Surrogate-model predictions

- ZnTe (zinc telluride) [F-43m], migration of the Pt interstitial, zinc-blende, 1+ charge state: ML-predicted HSE06 migration barrier 0.48 eV
- SiC (silicon carbide) [F-43m], Si-vacancy-assisted migration of Si-site Ba, 3C, 2+ charge state: ML-predicted r2SCAN migration barrier 5.58 eV